Properties predicted by machine learning for known or invented materials (not calculations).

ML-r2SCAN+rVV10 shifted to the HSE06 gap run on Ga2Ge2H9Cl2O3 in No. 160 finished: photon energy at which the direct absorption coefficient reaches 10 μm⁻¹ = 5.33 eV
ML-r2SCAN shifted to the HSE06 gap run on ZnCaF4 in No. 7 finished: predicted offset of the absorption onset above the band gap = 0.771 eV
ML-r2SCAN and HSE06 run on Bi2Al4Y3Br3O12 in No. 15 finished: IR intensity summed over all modes = 18416 km/mol
ML-r2SCAN+rVV10 run on CsSe in I4/mcm finished: vibrational free energy at 1000 K = -606 meV/atom